# Output of a DFT surrogate

## Cu3TaS4 (110) (P-43m)/SiO2 (001) (I-42d) heterostructure
ML-r2SCAN+rVV10 with HSE06 band edges results
valence offset (film less substrate): 3.6 eV

## InSb (110) (F-43m)/BaTiO3 (11-20) (R3m) heterostructure
ML-r2SCAN+rVV10 with HSE06 band edges results
valence offset (film less substrate): 3.1 eV

## F-43m GaN(110) on I4/mmm K2MgH4(001)
ML-r2SCAN+rVV10 with HSE06 band edges results
valence offset (film less substrate): 1.3 eV

## I-42d CuInSe2(101) on P4mm BaTiO3(110)
ML-r2SCAN+rVV10 with HSE06 band edges results
valence offset (film less substrate): 2.5 eV